Approximate values from a learned model for possibly hypothetical materials (not calculations)

[ML-r²SCAN] Ca5Mg4 (I4/mmm): predicted Eg = 0.00 eV
[ML-r²SCAN+U] LiZrVO4 (P-1): predicted Eg = 1.45 eV
[ML-r²SCAN] Ra2CeO4 (Pbam): predicted Eg = 2.37 eV
[ML-r²SCAN+rVV10] C10H8SrO11Zn (P2/c): predicted Eg = 3.31 eV
[ML-optB86b-vdW] Ti5MoAl2 (Amm2): predicted Eg = 0.00 eV
[ML-r²SCAN+U] MgCo2SbO6 (R3): predicted Eg = 2.64 eV
[ML-r²SCAN+rVV10] Ga2Al4O9 (P-3c1): predicted Eg = 5.65 eV
[ML-r²SCAN] Fe2Co3Sn (P4/nmm): predicted Eg = 0.00 eV